Machine-learning estimates, not calculations

- LiTaO3 (R3c), Be(i) in charge state +2, rhombohedral: estimated r2SCAN migration barrier 1.2 eV
- ZnTe, F_Te–V_Te complex [+3], zinc-blende: ML-predicted r2SCAN migration barrier 1.45 eV
- TiO2, Se atom at an interstitial site [+4], rutile: ML-predicted r2SCAN hopping barrier for long-range diffusion 1.36 eV
- Al2O3, diffusing Nb interstitials with charge +1, corundum: ML-HSE06 migration barrier 2.74 eV